Estimates from a network trained on simulations for possibly hypothetical materials

[ML-r²SCAN] amorphous Si75Sr16Al6Sc3 oxide (remark: a learned potential made the glass): formation energy = -3.03 eV/atom
[ML-r²SCAN] monoclinic Ca3Rh7As4 (C2/m, no. 12): plasma frequency = 2.65 eV
[ML-DD-RSH-CAM] trigonal Tc3SBr7 (P3m1, no. 156), Br-site vacancy (remark: further charges may be stable): transition level above valence band (0/-1) = 1.71 eV
[ML-r²SCAN] monoclinic Sr2Bi2Te5 (P2_1/c, no. 14), Sr and Bi on each other's sites, charge: 0: energy to exchange two nearby atoms = 0.55 eV
[ML-r²SCAN] tetragonal NbAlZnFe2 (I-4m2, no. 119): shear modulus = 59 GPa
[ML-r²SCAN] amorphous P46W38Al9Ni7 oxide (remark: a learned potential made the glass): static dielectric constant = 6.93
[ML-r²SCAN+rVV10] amorphous Si22Sb4Sn6Te68 (remark: a learned potential made the glass): density = 4.89 g/cm³
[ML-r²SCAN+rVV10] glassy Ge–As–S (8 at.% Ge, 15 at.% As and 77 at.% S) (remark: a learned potential made the glass): Young's modulus = 11.6 GPa